Learned estimates of DFT results for possibly hypothetical materials (not first-principles results)

ML-r2SCAN gives the (111) surface of Sr2SnO4 (Pbam) an ionization potential (IP) of 4.45 eV.

ML-r2SCAN gives Cd₆InP₁₈RaTh (Cc) an effective mass (holes) of 0.98 m_e.